Properties predicted by machine learning.

Calculations on a RuAl (110) (Pm-3m) contact on TeO<sub>3</sub> (11-20) (R-3c), lattice match 2 with ML-r2SCAN+rVV10 with HSE06 band edges (remark: this method failed a lab check) yield an E<sub>c</sub> − E<sub>F</sub> at the interface of -0.3 eV.

Calculations on a CoB (210) (Pnma) contact on LiNbO<sub>2</sub> (0001) (P6<sub>3</sub>/mmc) with ML-r2SCAN+rVV10 with HSE06 band edges (remark: this method failed a lab check) yield an E<sub>c</sub> − E<sub>F</sub> at the interface of 2.3 eV.